Surrogate-model predictions

| Formula | Case | Theory | Remark | Result |
|---|---|---|---|---|
| wurtzite GaN | Cd on the Ga sublattice as a nearest neighbour of one Cu atom in an interstitial position | ML-HSE06 | - | binding energy (positive if they attract) (Fermi level at the valence band's top) 0.84 eV |
| rock-salt MgO | nearest-neighbour configuration of a single Mg vacancy and the Mg monovacancy | ML-HSE06 | shallow levels aren't counted | transition level above valence band (-2/-3) 2.05 eV |